{"compound": "CuMnO₈Pu₂", "space_group": "Cmmm", "method": "ML-r2SCAN meta-GGA", "predicted band gap [eV]": 0.00}
{"compound": "Ce₄PtPu₆Se₁₆Tl₄Zr", "space_group": "R3̄m", "method": "ML-r²SCAN+rVV10", "predicted band gap [eV]": 0.09}
{"compound": "Cmcm ZrSi2(010) on Fm-3m Al(111)", "method": "ML-r²SCAN+rVV10", "remark": "this method failed a lab check", "work of separation [J/m²]": 2.68}
{"compound": "Ge(100) [Fd3̄m]/LiNbO₃(112̄0) [R3c] heterostructure", "method": "ML-r²SCAN+rVV10 with HSE06 band edges", "valence offset (film less substrate) [eV]": 4.45}
{"compound": "Si₁₋ₓGeₓ (x = 0.90625)/Si₁₋ₓGeₓ (x = 0.21875) heterojunction on Zn₀.₈₇₅Cd₀.₁₂₅Se(001)", "method": "ML-HSE06 with spin–orbit coupling", "remark": "this method failed a lab check", "electron barrier from the first layer into the second [eV]": -0.48}
{"compound": "amorphous SiO₂/HfO₂ with a dipole layer of Y oxide", "method": "ML-r2SCAN meta-GGA", "remark": "a learned potential made the glass; this method failed a lab check; the HfO2 is largely crystalline", "threshold shift [V]": -0.389}
{"compound": "ML HfSe₂ supported on RuO₂(110)", "method": "ML-r²SCAN+rVV10", "unrelaxed work of separation [J/m²]": 0.32}
{"compound": "Ca₂GaGe₃La₃(001)", "space_group": "I4/mmm", "method": "ML-r2SCAN meta-GGA", "work function [eV]": 2.64}